Learned estimates of DFT results for known or invented materials (not calculations).

When Co2 Fe4 O9 in P1 is calculated with ML-r2SCAN+U, the energy of the lowest non-ferromagnetic order relative to the ferromagnetic state is -177 meV per magnetic atom.
We ran ML-r2SCAN+U+rVV10 on Cd1 Co2 I6 in P-31m and found that its energy of the lowest non-ferromagnetic order relative to the ferromagnetic state is -4 meV per magnetic atom.
When Ba8 Cu1 O24 Sc4 W3 in I4/mmm is calculated with ML-r2SCAN+U, the energy of the lowest non-ferromagnetic order relative to the ferromagnetic state is -5 meV per magnetic atom.
We ran ML-r²SCAN on Ba1 Cs1 Fe3 Mn1 O10 P2 in Pmm2 and found that its energy of the lowest non-ferromagnetic order relative to the ferromagnetic state is -54 meV per magnetic atom.
We ran ML-r2SCAN+U on Cr6 O13 in Cm and found that its energy of the lowest non-ferromagnetic order relative to the ferromagnetic state is 0 meV per magnetic atom.
We ran ML-r²SCAN on B1 Co3 In1 in Pm-3m and found that its energy of the lowest non-ferromagnetic order relative to the ferromagnetic state is -14 meV per magnetic atom.
When O5 Ru1 W1 in Pnna is calculated with ML-r2SCAN+rVV10, the energy of the lowest non-ferromagnetic order relative to the ferromagnetic state is -74 meV per magnetic atom.
We ran ML-r2SCAN+rVV10 on Bi1 Se4 U1 in P1 and found that its energy of the lowest non-ferromagnetic order relative to the ferromagnetic state is -6 meV per magnetic atom.
We ran ML-r²SCAN on RaRuI6 in P-31m and found that its energy of the lowest non-ferromagnetic order relative to the ferromagnetic state is -3 meV per magnetic atom.
We ran ML-r2SCAN+rVV10 on Ni3 S5 Si1 in P4/mmm and found that its energy of the lowest non-ferromagnetic order relative to the ferromagnetic state is -67 meV per magnetic atom.
When Hf2TiMn2PtO12 in P1 is calculated with ML-r2SCAN+U, the energy of the lowest non-ferromagnetic order relative to the ferromagnetic state is -3 meV per magnetic atom.
When CoThBr6 in Pbcm is calculated with ML-r2SCAN+U+rVV10, the energy of the lowest non-ferromagnetic order relative to the ferromagnetic state is -2 meV per magnetic atom.
When Au6 Ni15 Si1 in P3 is calculated with ML-r²SCAN, the energy of the lowest non-ferromagnetic order relative to the ferromagnetic state is 4 meV per magnetic atom.
When Gd1 N1 Na2 O3 Si1 in P2 is calculated with ML-r²SCAN, the energy of the lowest non-ferromagnetic order relative to the ferromagnetic state is -1 meV per magnetic atom.
We ran ML-r2SCAN+U on Co3 Li4 O16 Te2 Ti3 in Cm and found that its energy of the lowest non-ferromagnetic order relative to the ferromagnetic state is -5 meV per magnetic atom.
We ran ML-r²SCAN on Ni7 Sn1 in Fm-3m and found that its energy of the lowest non-ferromagnetic order relative to the ferromagnetic state is 26 meV per magnetic atom.